# Neural-network predictions for possibly hypothetical materials

With ML-HSE06 + SOC, we obtain for the InAs/HgCdSe (Hg content 68.75%) heterojunction, strained to ZnTe (001) (remark: this method failed a lab check) an electron barrier from the first layer into the second of -0.4 eV. Calculations on the AlPSb (Sb content 12.5%)/AlGaAs (Al content 75%) heterojunction, strained to Si0.625Ge0.375 (110) with ML-HSE06 + SOC (remark: this method failed a lab check) yield an electron barrier from the first layer into the second of 0.3 eV. Calculations on the GaAsSb (Sb content 56.25%)/InAlAs (In content 31.25%) heterojunction, strained to InP (110) with ML-HSE06 + SOC (remark: this method failed a lab check) yield an electron barrier from the first layer into the second of 0.2 eV. With ML-HSE06 + SOC, we obtain for the InAs/Al0.6875Ga0.3125As0.75Sb0.25 heterojunction, strained to In0.5Al0.5As (001) (remark: this method failed a lab check) an electron barrier from the first layer into the second of 1.0 eV. With ML-HSE06 + SOC, we obtain for the AlSb/AlGaSb (Al content 87.5%) heterojunction, strained to MgS0.5Te0.5 (110) (remark: this method failed a lab check) an electron barrier from the first layer into the second of 0.0 eV. Calculations on the AlP/SiGe (Ge content 15.625%) heterojunction, strained to GaAs (110) with ML-HSE06 + SOC (remark: this method failed a lab check) yield an electron barrier from the first layer into the second of -0.1 eV. With ML-HSE06 + SOC, we obtain for the In0.8125Al0.125Ga0.0625As/MgSe heterojunction, strained to GaSb (001) (remark: this method failed a lab check) an electron barrier from the first layer into the second of 1.2 eV. Calculations on InAs/In0.6875Al0.0625Ga0.25As0.75Sb0.25 on GaSb(110) with ML-HSE06 + SOC (remark: this method failed a lab check) yield an electron barrier from the first layer into the second of 0.2 eV. With ML-HSE06 + SOC, we obtain for ZnS0.875Te0.125/Ge0.96875Sn0.03125 on GaAs(001) (remark: this method failed a lab check) an electron barrier from the first layer into the second of -0.1 eV. With ML-HSE06 + SOC, we obtain for the AlAsSb (Sb content 18.75%)/GaAsP (P content 43.75%) heterojunction, strained to In0.5Al0.5P (001) (remark: this method failed a lab check) an electron barrier from the first layer into the second of 0.2 eV. Calculations on the In0.5625Ga0.4375As0.6875Sb0.3125/CdSeTe (Te content 18.75%) heterojunction, strained to GaSb (001) with ML-HSE06 + SOC (remark: this method failed a lab check) yield an electron barrier from the first layer into the second of 0.2 eV. Calculations on the AlGaSb (Al content 81.25%)/In0.4375Al0.5625As0.5Sb0.5 heterojunction, strained to GaSb (110) with ML-HSE06 + SOC (remark: this method failed a lab check) yield an electron barrier from the first layer into the second of -0.5 eV. Calculations on the MgSTe (Te content 50%)/InAlAs (In content 81.25%) heterojunction, strained to GaP (001) with ML-HSE06 + SOC (remark: this method failed a lab check) yield an electron barrier from the first layer into the second of -0.5 eV. Calculations on the InAs/SiGe (Ge content 50%) heterojunction, strained to InP (001) with ML-HSE06 + SOC (remark: this method failed a lab check) yield an electron barrier from the first layer into the second of 0.3 eV. With ML-HSE06 + SOC, we obtain for the CdMgSe (Cd content 43.75%)/InAsP (P content 56.25%) heterojunction, strained to GaAs (001) (remark: this method failed a lab check) an electron barrier from the first layer into the second of -0.3 eV. Calculations on the InGaP (In content 50%)/In0.375Al0.25Ga0.375As heterojunction, strained to In0.25Ga0.75As (001) with ML-HSE06 + SOC (remark: this method failed a lab check) yield an electron barrier from the first layer into the second of -0.2 eV. With ML-HSE06 + SOC, we obtain for GaAs0.0625P0.9375/Al0.375Ga0.625As0.8125Sb0.1875 on GaAs(001) (remark: this method failed a lab check) an electron barrier from the first layer into the second of 0.3 eV. With ML-HSE06 + SOC, we obtain for the InGaAs (In content 25%)/GaAsP (P content 56.25%) heterojunction, strained to In0.3125Ga0.6875P (001) (remark: this method failed a lab check) an electron barrier from the first layer into the second of 0.5 eV. With ML-HSE06 + SOC, we obtain for the ZnO/AlGaN (Al content 75%) heterojunction, strained to GaN (0001) (remark: this method failed a lab check) an electron barrier from the first layer into the second of 1.3 eV. With ML-HSE06 + SOC, we obtain for In0.75Ga0.25As0.5625P0.4375/In0.75Al0.25P on InP(001) (remark: this method failed a lab check) an electron barrier from the first layer into the second of 0.5 eV. With ML-HSE06 + SOC, we obtain for the InAlAs (In content 56.25%)/InGaAs (In content 37.5%) heterojunction, strained to InAs (001) (remark: this method failed a lab check) an electron barrier from the first layer into the second of -0.5 eV. With ML-HSE06 + SOC, we obtain for the CdMgS (Cd content 93.75%)/GaAs heterojunction, strained to Zn0.5Mg0.5Se (001) (remark: this method failed a lab check) an electron barrier from the first layer into the second of 0.3 eV. With ML-HSE06 + SOC, we obtain for Si/Si0.71875Ge0.28125 on GaAs(110) (remark: this method failed a lab check) an electron barrier from the first layer into the second of 0.2 eV. Calculations on Al0.375Ga0.625As0.8125P0.1875/In0.6875Ga0.3125As0.125P0.875 on GaAs(001) with ML-HSE06 + SOC (remark: this method failed a lab check) yield an electron barrier from the first layer into the second of -0.4 eV. With ML-HSE06 + SOC, we obtain for InAs/Al0.625Ga0.375As0.625P0.375 on GaSb(001) (remark: this method failed a lab check) an electron barrier from the first layer into the second of 0.6 eV. Calculations on the ZnCdSe (Zn content 31.25%)/GaAsSb (Sb content 56.25%) heterojunction, strained to GaAs (110) with ML-HSE06 + SOC (remark: this method failed a lab check) yield an electron barrier from the first layer into the second of 0.5 eV. Calculations on the HgMgS (Hg content 62.5%)/ZnSSe (Se content 75%) heterojunction, strained to GaAs (110) with ML-HSE06 + SOC (remark: this method failed a lab check) yield an electron barrier from the first layer into the second of 1.0 eV. Calculations on the Al0.6875Ga0.3125As0.5625P0.4375/InGaP (In content 31.25%) heterojunction, strained to GaAs (001) with ML-HSE06 + SOC (remark: this method failed a lab check) yield an electron barrier from the first layer into the second of 0.2 eV. Calculations on the GaSb/Al0.625Ga0.375P0.0625Sb0.9375 heterojunction, strained to GaSb (110) with ML-HSE06 + SOC (remark: this method failed a lab check) yield an electron barrier from the first layer into the second of 0.4 eV. Calculations on Zn0.6875Cd0.3125Se/Zn0.875Mg0.125Se on Zn0.8125Cd0.1875Se0.5625Te0.4375(001) with ML-HSE06 + SOC (remark: this method failed a lab check) yield an electron barrier from the first layer into the second of 0.3 eV. With ML-HSE06 + SOC, we obtain for InAs0.1875P0.8125/Al0.9375Ga0.0625As0.375Sb0.625 on GaSb(110) (remark: this method failed a lab check) an electron barrier from the first layer into the second of 1.1 eV. Calculations on the ZnCdSe (Zn content 68.75%)/GaAs heterojunction, strained to GaAs (001) with ML-HSE06 + SOC (remark: this method failed a lab check) yield an electron barrier from the first layer into the second of 0.2 eV.